Predictions of a model fitted to DFT for materials that may not exist (not simulated directly).

RbPrSe2(10-14) [R-3m] grown on Y6WO12(01-12) [R-3], lattice match 2 by ML-r²SCAN+rVV10 with HSE06 band edges (remark: 4f levels left out) => valence offset (film less substrate) 2.02 eV
SmI2Al2(1 0 0) slab [P4/nmm] by ML-DFT (r2SCAN) => work function 3.80 eV
Cu2Ba3Cs2Sb2S10 [C2/m] by ML-r²SCAN+rVV10 => predicted band gap 1.41 eV
Mo3CaO10 [P21/c] by ML-DFT (r2SCAN) => static dielectric constant 18.5
GaZn [Pm-3m], (221) surface by an ML model of the study of adsorption in HSE06+D4 (starting from r²SCAN's structures) => adsorption energy of OH by HSE06+D4 -0.19 eV
TlWSbO6 [Ima2] by ML-r²SCAN+rVV10 => shear modulus 69 GPa
amorphous Si84Ti16 oxynitride with 31% N by ML-r²SCAN+rVV10 (remark: a learned potential made the glass) => density 2.73 g/cm³
Te12Mo2Pb3 [F-43c], (110) surface by ML-DFT (r2SCAN) => adsorption energy of NH3 by r2SCAN -0.67 eV